Estimates for ideal, clean interfaces

Formula & Method & Remark & Interfacial work of separation [J m-2] \\
\hline
monoclinic Sr$_2$B$_2$O$_5$(001) deposited on monoclinic BiVO$_4$(010) & ML-predicted r2SCAN+rVV10 & - & 0.9 \\
RuAl(110)/Mg-terminated MgB$_2$(0001) interface & ML-predicted r2SCAN+rVV10 & this method has passed no lab check, and failed one on pairs that react & 3.16 \\
hexagonal C(0001) deposited on MoSi2-type OsAl$_2$(101) & ML-predicted r2SCAN+rVV10 & this method failed a lab check: work of separation & 0.45 \\
trigonal TiSe$_2$(0001) deposited on monoclinic NdSe$_2$(100) & ML-predicted r2SCAN+rVV10 & this method failed a lab check: work of separation & 0.37 \\
face-centered cubic Rh(110) deposited on tetragonal AgAuF$_4$(100) & ML-predicted r2SCAN+rVV10 & this method failed a lab check: work of separation & 1.75 \\
Fm-3m Rh(111) on Fm-3m Li2O(111) & ML-predicted r2SCAN+rVV10 & this method failed a lab check: work of separation & 0.89 \\
body-centered cubic W(111) deposited on cubic TbHg(111) & ML-predicted r2SCAN+rVV10 & - & 3.55 \\
hexagonal NbN(10$\bar{1}$0) deposited on hexagonal MoP(10$\bar{1}$0) & ML-predicted r2SCAN+rVV10 & - & 1.05 \\